Estimated by a model fitted to DFT

[estimated DFT-HSE06] monoclinic hafnium oxide [P2_1/c], Fe dopant on a Hf site next to a S dopant on an O site (remark: shallow levels aren't counted): trap level E_t − E_v (+/-) = 2.37 eV
[estimated DFT-HSE06] aluminum nitride, Fe dopant on an Al site next to an O dopant on a N site (remark: shallow levels aren't counted): trap level E_t − E_v (+/0) = 2.34 eV